Estimates, from a fitted model

Table. ML-estimated E_g [eV].
Ca0.6Sr0.4O is 6.3
CuC0.952S0.98N0.952Br0.02 is 3.8
TeH2C5.75O0.25S2N2 is 1.7
KCaV2.85Nb0.15S9 is 1.3
Cd3GeI10 is 2.4
F5OP2Rb6Se is 3.7
BaGdTlSe3 is 2.1
ZnIn4O7 is 3.2
SrV2Zn2O8 is 3.1
NiP2Sr2 is 0.60
BaTi0.9Mn0.1O3 is 2.9
Sr0.96La0.04SnO3 is 4.4
SrMn3O4 (Pm-3n) is 2.5
SrTi0.92Zr0.08O3 (Pm-3m) is 3.2
CuZrS5.9Se0.1H6 is 2.0
CsTl0.9Cl2.75F0.25 is 2.5